Machine-learning estimates, not calculations

fcc Al(100) on orthorhombic Si₂N₂O(110) by ML-estimated r2SCAN+rVV10 (remark: this method failed a lab check: work of separation) -> work of separation 1.62 J/m²
C15 YPt₂(110) on hexagonal Cd(10-10) by ML-estimated r2SCAN+rVV10 -> work of separation 2.6 J/m²
Fm-3m Au(110) on P4/mmm FePt(101) by ML-estimated r2SCAN+rVV10 -> work of separation 2.57 J/m²
bcc Cs(110) on B2 TbMg(110) by ML-estimated r2SCAN+rVV10 -> work of separation 0.33 J/m²
P3121 Se(10-10) on P4mm PbTiO3(100) by ML-estimated r2SCAN+rVV10 -> work of separation 0.42 J/m²
cubic LaMg(110) on D022 NbGa₃(001) by ML-estimated r2SCAN+rVV10 -> work of separation 2.39 J/m²
cubic Fe₄N(100) on fcc Au(110) by ML-estimated r2SCAN+rVV10 -> work of separation 3.72 J/m²
fcc Pt(110) on fcc Cu(111) by ML-estimated r2SCAN+rVV10 -> work of separation 4 J/m²
rock-salt HoAs(100) on orthorhombic FeSe₂(101) by ML-estimated r2SCAN+rVV10 (remark: this method failed a lab check: work of separation) -> work of separation 1.17 J/m²
hexagonal Ti₅Si₃(0001) on cubic Nb₃Ge(111) by ML-estimated r2SCAN+rVV10 -> work of separation 4.46 J/m²
Co(0001) in contact with ζ-Fe2N-type W₂C(111) by ML-estimated r2SCAN+rVV10 (remark: this method has passed no lab check, and failed one on pairs that react) -> work of separation 3.89 J/m²
Sc(0001) on Ga-ended Ti2GaC(0001) (211 MAX structure) by ML-estimated r2SCAN+rVV10 (remark: this method has passed no lab check, and failed one on pairs that react) -> work of separation 3.41 J/m²
rhombohedral Ti₂O₃(11-20) on rhombohedral LaAlO₃(11-20) by ML-estimated r2SCAN+rVV10 (remark: this method failed a lab check: work of separation) -> work of separation 2.82 J/m²
body-centered tetragonal In(101) on tetragonal Ti₂N(111) by ML-estimated r2SCAN+rVV10 -> work of separation 2.41 J/m²
cubic TmAu(100) on C15 MgCu₂(111) by ML-estimated r2SCAN+rVV10 -> work of separation 2.85 J/m²
tetragonal Nb₄O₅(100) on cubic Yb(110) by ML-estimated r2SCAN+rVV10 -> work of separation 2.42 J/m²
hexagonal Co(10-11) on γ-AgI(110) by ML-estimated r2SCAN+rVV10 (remark: this method failed a lab check: work of separation) -> work of separation 1.19 J/m²
Re(0001) in contact with monoclinic tungsten trioxide-type WO₃(001) by ML-estimated r2SCAN+rVV10 (remark: this method failed a lab check: a work of adhesion's change between two substrates) -> work of separation 1.13 J/m²
Pm-3m CuAu3(110) on P4/nmm PrOI(001) by ML-estimated r2SCAN+rVV10 (remark: this method failed a lab check: work of separation) -> work of separation 0.44 J/m²
fcc Co(100) on orthorhombic PdSi(101) by ML-estimated r2SCAN+rVV10 -> work of separation 3.73 J/m²
Cmce P(010) on Pm-3m PbTiO3(110) by ML-estimated r2SCAN+rVV10 -> work of separation 0.35 J/m²
orthorhombic VB(010) on rock-salt GdSb(100) by ML-estimated r2SCAN+rVV10 -> work of separation 2.7 J/m²
orthorhombic CuSbS₂(001) on cubic BaZrO₃(100) by ML-estimated r2SCAN+rVV10 -> work of separation 0.7 J/m²
defect chalcopyrite ZnAl₂Se₄(001) on orthorhombic Bi₂GeO₅(100) by ML-estimated r2SCAN+rVV10 -> work of separation 1.41 J/m²